# Estimates from a network trained on simulations for known or invented materials (not first-principles results)

Compound, Symmetry, System, Theory, Remark, Result
Sc3Ni3Si, C2/m, -, ML-DFT (r2SCAN), -, estimated band gap 0.00 eV
Zr2Ta2O9, Pmmn, (110) facet, ML-DFT (r2SCAN), -, surface energy 0.92 J/m2
glassy (SiO2)0.508(TiO2)0.411(Al2O3)0.081, -, -, ML-DFT (r2SCAN), a learned potential made the glass, formation energy -2.97 eV/atom
YMg3BeB15, Pm, "neutral B vacancy, B-rich", ML-DFT (r2SCAN), -, defect formation energy 2.64 eV
C12H15Cl3NO5P, P21, -, ML-r2SCAN+rVV10, -, hole mass 12.8 m_e
amorphous Ta83Hf8Zr9 oxide, -, -, ML-r2SCAN+rVV10, a learned potential made the glass, formation energy -3.12 eV/atom
C8H20BiCuI5N, P-1, -, ML-hybrid DFT (HSE06), -, energy of formation -0.24 eV/atom
Sr2ScHO3, P4/nmm, -, ML-DFT (r2SCAN), -, shear modulus 53 GPa
Zn3Ta on amorphous HfO2, -, -, ML-DFT (r2SCAN), a learned potential made the glass, unrelaxed work of separation 1.18 J/m²
Pb(111) on LaScO3(100) (orthorhombic perovskite structure), -, -, ML-r2SCAN+rVV10 with HSE06 band edges, -, electron barrier 2.36 eV
"interface of In0.75Al0.25As0.625P0.375 with In0.4375Al0.5625As0.875Sb0.125, (001) orientation, at the in-plane lattice constant of GaAs", -, -, ML-HSE06 + SOC, this method failed a lab check, hole barrier from the first layer into the second -0.20 eV
P4mm BaTiO3(210) on I4/m Ba2CaWO6(112), -, -, ML-r2SCAN+rVV10 with HSE06 band edges, -, valence offset (film less substrate) 0.72 eV
Zn3In3CuNiPd8, P4mm, -, ML-DFT (r2SCAN), -, estimated band gap 0.00 eV
Ba7Nb4MoO20, P3m1, (01-11) surface, ML-RPBE, -, adsorption energy of H by RPBE 0.06 eV
single-layer arsenene contacted by Pd(111), -, -, ML-r2SCAN+rVV10 with HSE06 band edges, this method failed a lab check, electron barrier 0.99 eV
I4/mmm TiH2(112) grown on P6/mmm LaZn5(10-10), -, -, ML-r2SCAN+rVV10, this method failed a lab check, work of separation 2.22 J/m²